Compound  Space group  Case  Method  Result
VO(PO4)  C2221, no. 20  -  ML-DFT (r2SCAN)  hole effective mass 2.86 m_0
Na2ZnGeO4  P-1, no. 2  absolute temperature 300 K  ML-DFT (r2SCAN)  lattice thermal conductivity without isotope scattering 4.2 W m⁻¹ K⁻¹